Estimated by a model fitted to DFT

[estimated HSE06] wurtzite gallium nitride in P6_3mc, complex of a substitutional Mg impurity at the Ga site and a substitutional Ti impurity at the Ga site (Mg_Ga–Ti_Ga): binding energy for neutral defects (positive if bound) = 3.33 eV